Learned estimates of DFT results for materials that may not exist (not first-principles results):

amorphous ZrO₂–TeO₂–GeO₂ (96 mol% ZrO₂, 3 mol% TeO₂, 1 mol% GeO₂)
functional: ML-r²SCAN with HSE06's shift
remark: a learned potential made the glass; this method failed a lab check
predicted E_Tauc: 4.84 eV

amorphous Ge₃₆P₄₉Se₁₅ (at.%)
functional: ML-r²SCAN with HSE06's shift
remark: a learned potential made the glass; this method failed a lab check
predicted E_Tauc: 0.80 eV

amorphous (Ta₂O₅)₀.₄₇₂(TiO₂)₀.₂₅₂(Bi₂O₃)₀.₁₀₂(ZrO₂)₀.₁₇₃
functional: ML-r²SCAN with HSE06's shift
remark: a learned potential made the glass; this method failed a lab check
predicted E_Tauc: 4.30 eV

amorphous Y₄₀Si₅₅Se₅ (at.%)
functional: ML-r²SCAN with HSE06's shift
remark: a learned potential made the glass; this method failed a lab check
predicted E_Tauc: 2.35 eV

amorphous Ge₂₆P₁₀Se₆₄ (at.%)
functional: ML-r²SCAN with HSE06's shift
remark: a learned potential made the glass; this method failed a lab check
predicted E_Tauc: 1.58 eV

amorphous Si86B7Cu7 oxynitride with 29% N
functional: ML-r²SCAN with HSE06's shift
remark: a learned potential made the glass; this method failed a lab check
predicted E_Tauc: 4.70 eV

amorphous (BaO)₀.₅₇(HfO₂)₀.₄₃
functional: ML-r²SCAN with HSE06's shift
remark: a learned potential made the glass; this method failed a lab check
predicted E_Tauc: 4.92 eV

amorphous (HfO₂)₀.₇₁(ZrO₂)₀.₁₇(SiO₂)₀.₀₆(WO₃)₀.₀₆
functional: ML-r²SCAN with HSE06's shift
remark: a learned potential made the glass; this method failed a lab check
predicted E_Tauc: 4.54 eV

amorphous Ta87Nb13 oxide
functional: ML-r²SCAN with HSE06's shift
remark: a learned potential made the glass; this method failed a lab check
predicted E_Tauc: 4.50 eV

amorphous Ge48S24Se28
functional: ML-r²SCAN with HSE06's shift
remark: a learned potential made the glass; this method failed a lab check
predicted E_Tauc: 0.99 eV

amorphous (ZrO₂)₀.₈₀₂(Sc₂O₃)₀.₁₉₈
functional: ML-r²SCAN with HSE06's shift
remark: a learned potential made the glass; this method failed a lab check
predicted E_Tauc: 5.15 eV

amorphous Ge₄Te₆₁Se₃₅ (at.%)
functional: ML-r²SCAN with HSE06's shift
remark: a learned potential made the glass; this method failed a lab check
predicted E_Tauc: 0.65 eV

amorphous (SiO₂)₀.₇₄(La₂O₃)₀.₁₀₄(Al₂O₃)₀.₀₅₂(TiO₂)₀.₁₀₄
functional: ML-r²SCAN with HSE06's shift
remark: a learned potential made the glass; this method failed a lab check
predicted E_Tauc: 4.85 eV

amorphous N46Si43P11 oxide
functional: ML-r²SCAN with HSE06's shift
remark: a learned potential made the glass; this method failed a lab check
predicted E_Tauc: 4.73 eV

amorphous (SiO₂)₀.₇₉(ZnO)₀.₂₁
functional: ML-r²SCAN with HSE06's shift
remark: a learned potential made the glass; this method failed a lab check
predicted E_Tauc: 5.14 eV

amorphous Ir₁₈Ge₄₉Se₂₃S₁₀ (at.%)
functional: ML-r²SCAN with HSE06's shift
remark: a learned potential made the glass; this method failed a lab check
predicted E_Tauc: 1.11 eV

amorphous Y₁₀Sb₁₆Te₂₀Se₅₄ (at.%)
functional: ML-r²SCAN with HSE06's shift
remark: a learned potential made the glass; this method failed a lab check
predicted E_Tauc: 1.07 eV

amorphous Mg₃₀Nb₂₂As₃₃Sb₁₅ (at.%)
functional: ML-r²SCAN with HSE06's shift
remark: a learned potential made the glass; this method failed a lab check
predicted E_Tauc: 1.78 eV

amorphous Si75Zn15Y10 oxynitride with 75% N
functional: ML-r²SCAN with HSE06's shift
remark: a learned potential made the glass; this method failed a lab check
predicted E_Tauc: 4.22 eV

amorphous (TiO₂)₀.₇₉(PbO)₀.₁₁(WO₃)₀.₁
functional: ML-r²SCAN with HSE06's shift
remark: a learned potential made the glass; this method failed a lab check
predicted E_Tauc: 3.82 eV

amorphous Ge61S33Te6
functional: ML-r²SCAN with HSE06's shift
remark: a learned potential made the glass; this method failed a lab check
predicted E_Tauc: 0.52 eV

amorphous Ge₄₉Sb₁₃Se₃₈ (at.%)
functional: ML-r²SCAN with HSE06's shift
remark: a learned potential made the glass; this method failed a lab check
predicted E_Tauc: 0.54 eV

amorphous (TeO₂)₀.₅₉₃(Al₂O₃)₀.₀₉₉(CaO)₀.₁₅₄(SiO₂)₀.₁₅₄
functional: ML-r²SCAN with HSE06's shift
remark: a learned potential made the glass; this method failed a lab check
predicted E_Tauc: 3.88 eV

amorphous (Al₂O₃)₀.₃₄₈(SiO₂)₀.₅₈₂(Na₂O)₀.₀₇₁
functional: ML-r²SCAN with HSE06's shift
remark: a learned potential made the glass; this method failed a lab check
predicted E_Tauc: 6.16 eV

amorphous (HfO₂)₀.₈₇(BaO)₀.₁₃
functional: ML-r²SCAN with HSE06's shift
remark: a learned potential made the glass; this method failed a lab check
predicted E_Tauc: 5.52 eV

amorphous (La₂O₃)₀.₃₇₅(PbO)₀.₂₇₉(HfO₂)₀.₂₅(Bi₂O₃)₀.₀₉₆
functional: ML-r²SCAN with HSE06's shift
remark: a learned potential made the glass; this method failed a lab check
predicted E_Tauc: 3.26 eV

amorphous Ge₁₈Sb₃₀Se₅₂ (at.%)
functional: ML-r²SCAN with HSE06's shift
remark: a learned potential made the glass; this method failed a lab check
predicted E_Tauc: 0.98 eV

amorphous (P₂O₅)₀.₅₈₇(SrO)₀.₄₁₃
functional: ML-r²SCAN with HSE06's shift
remark: a learned potential made the glass; this method failed a lab check
predicted E_Tauc: 7.22 eV

amorphous (ZrO₂)₀.₇₆₅(P₂O₅)₀.₂₃₅
functional: ML-r²SCAN with HSE06's shift
remark: a learned potential made the glass; this method failed a lab check
predicted E_Tauc: 5.45 eV

amorphous (SiO₂)₀.₆₅₃(MgO)₀.₃₁₁(La₂O₃)₀.₀₃₆
functional: ML-r²SCAN with HSE06's shift
remark: a learned potential made the glass; this method failed a lab check
predicted E_Tauc: 6.66 eV

amorphous Ge₄₈As₂₃Te₁₄Se₁₅ (at.%)
functional: ML-r²SCAN with HSE06's shift
remark: a learned potential made the glass; this method failed a lab check
predicted E_Tauc: 0.48 eV

amorphous Hf39Cu35Y26 oxide
functional: ML-r²SCAN with HSE06's shift
remark: a learned potential made the glass; this method failed a lab check
predicted E_Tauc: 4.15 eV